Estimated by a model fitted to DFT

Formula; Space group; System; Method; Remark; Result
4H-SiC; P63mc; Bi on Si's site next to O on C's site; estimated HSE06; shallow levels aren't counted; (0/−) thermodynamic transition level below the conduction band edge 0.48 eV
alpha-quartz SiO2; P3_221, #154; substitutional Ba on the Si site adjacent to substitutional As on the Si site; ML-estimated HSE06; -; association energy (Fermi level at the valence band maximum, isolated defects minus complex) -0.17 eV
alpha-Ge; -; interstitial C adjacent to substitutional N; estimated HSE06; shallow levels aren't counted; acceptor ionization energy (0/−) 0.52 eV
2H-MoS2; P63/mmc; In on Mo's site next to N on S's site; ML-HSE06; -; association energy (neutral pair from neutral constituents, isolated defects minus complex) 0.26 eV
rocksalt TiC; -; vacancy-mediated Hf diffusion on the C sublattice; surrogate r²SCAN; -; migration barrier 5.18 eV
h-BN; P6_3/mmc, #194; N self-interstitial adjacent to substitutional Na on the B site; ML-predicted HSE06; -; association energy (Na_B[0] + N_i[2+] ⇌ (Na_B–N_i)[2+], isolated defects minus complex) 4.13 eV
zincblende AlAs; -; substitutional P on the As site adjacent to substitutional Ge on the Al site; estimated HSE06; -; association energy (Ge_Al[+] + P_As[0] ⇌ (Ge_Al–P_As)[+], isolated defects minus complex) 0.04 eV
wurtzite GaN; P6_3mc, #186; interstitial Cl adjacent to substitutional As on the N site; estimated HSE06; -; association energy (As_N[0] + Cl_i[−] ⇌ (As_N–Cl_i)[−], isolated defects minus complex) 0.25 eV
monoclinic ZrO2; P21/c; Ni on Zr's site next to Zn on Zr's site; estimated HSE06; -; association energy (Ni_Zr[−] + Zn_Zr[2−] ⇌ (Ni_Zr–Zn_Zr)[3−], isolated defects minus complex) 0.05 eV
zincblende ZnSe; -; substitutional S on the Se site adjacent to substitutional Cl on the Se site; ML-HSE06; -; association energy (Cl_Se[+] + S_Se[0] ⇌ (Cl_Se–S_Se)[+], isolated defects minus complex) 0.07 eV
α-quartz GeO2; P3121; Si on Ge's site next to interstitial Mn; ML-predicted HSE06; -; association energy (Si_Ge[0] + Mn_i[+] ⇌ (Si_Ge–Mn_i)[+], isolated defects minus complex) 0.14 eV
α-SnO; P4/nmm, #129; interstitial Cr adjacent to substitutional Si on the Sn site; ML-HSE06; shallow levels aren't counted; (3+/2+) thermodynamic transition level above the valence band edge 0.15 eV
monoclinic HfO2; -; interstitial Be adjacent to substitutional Si on the Hf site; ML-predicted HSE06; shallow levels aren't counted; (−/2−) thermodynamic transition level above the valence band edge 5.24 eV
α-Al2O3; -; interstitial F adjacent to substitutional Ge on the Al site; ML-predicted HSE06; shallow levels aren't counted; (+/0) thermodynamic transition level above the valence band edge 1.3 eV
tetragonal rutile SnO2; -; substitutional Be on the Sn site adjacent to substitutional Al on the Sn site; ML-estimated HSE06; -; association energy (neutral pair from neutral constituents, isolated defects minus complex) 1.06 eV
sinoite (Si2N2O); -; substitutional K on the Si site adjacent to substitutional Ge on the Si site; ML-HSE06; -; association energy (Fermi level in the middle of the gap, isolated defects minus complex) 0.14 eV
w-AlN; -; interstitial Co adjacent to substitutional Br on the N site; surrogate HSE06; shallow levels aren't counted; (2+/+) thermodynamic transition level above the valence band edge 3.4 eV
zircon (ZrSiO4); -; substitutional Mo on the Si site adjacent to substitutional Cl on the O site; estimated HSE06; -; association energy (Fermi level at the valence band maximum, isolated defects minus complex) -0.52 eV
zincblende GaAs; -; substitutional W on the Ga site adjacent to substitutional Mg on the Ga site; ML-HSE06; -; association energy (Mg_Ga[−] + W_Ga[+] ⇌ (Mg_Ga–W_Ga)[0], isolated defects minus complex) 0.35 eV
In2O3; Ia-3; Al migration by the interstitial mechanism, bixbyite, charge +1; estimated r²SCAN; -; migration barrier 1.38 eV
wurtzite BeO; P6_3mc, #186; substitutional Te on the O site adjacent to substitutional In on the Be site; estimated HSE06; shallow levels aren't counted; (4+/3+) thermodynamic transition level above the valence band edge 0.1 eV
zincblende ZnS; -; S vacancy adjacent to substitutional B on the Zn site; ML-predicted HSE06; shallow levels aren't counted; (3+/+) thermodynamic transition level above the valence band edge 1.27 eV
zincblende InP; F-43m, #216; substitutional Sr on the In site adjacent to substitutional Si on the In site; estimated HSE06; -; association energy (Si_In[+] + Sr_In[−] ⇌ (Si_In–Sr_In)[0], isolated defects minus complex) 0.51 eV
CaF2; Fm-3m; S migration by the interstitial mechanism, fluorite-type, charge -2; ML-r²SCAN; -; migration barrier 1.1 eV
rhombohedral LaAlO3; R-3c; Ge on Al's site next to In on Al's site; ML-estimated HSE06; shallow levels aren't counted; (+/0) thermodynamic transition level above the valence band edge 4.99 eV
beta-Si3N4; P6_3/m, #176; interstitial Cr adjacent to substitutional Na on the Si site; estimated HSE06; shallow levels aren't counted; donor ionization energy (+/0) 4.61 eV
A-La2O3; -; substitutional Sn on the La site adjacent to substitutional C on the O site; ML-estimated HSE06; shallow levels aren't counted; acceptor ionization energy (0/−) 3.3 eV
garnet Y3Al5O12; -; B hopping between interstitial positions, singly positive; surrogate r²SCAN; -; migration barrier 1.19 eV
anatase TiO2; I4_1/amd, #141; interstitial Li adjacent to substitutional Al on the Ti site; estimated HSE06; -; association energy (Al_Ti[0] + Li_i[+] ⇌ (Al_Ti–Li_i)[+], isolated defects minus complex) 0.21 eV
cubic BAs; F-43m, #216; interstitial vanadium adjacent to substitutional Si on the As site; ML-HSE06; -; association energy (Fermi level at the valence band maximum, isolated defects minus complex) 0.85 eV
zinc-blende GaP; F-43m; Ge on Ga's site next to S on P's site; ML-estimated HSE06; shallow levels aren't counted; (2+/0) thermodynamic transition level above the valence band edge 1.8 eV
ordered Hf0.5Zr0.5O2; Pc, #7; substitutional Si on the Zr site adjacent to substitutional Sb on the Zr site, alloy with ordered site occupancy; ML-estimated HSE06; -; association energy (Sb_Zr[−] + Si_Zr[−] ⇌ (Sb_Zr–Si_Zr)[2−], isolated defects minus complex) 0.24 eV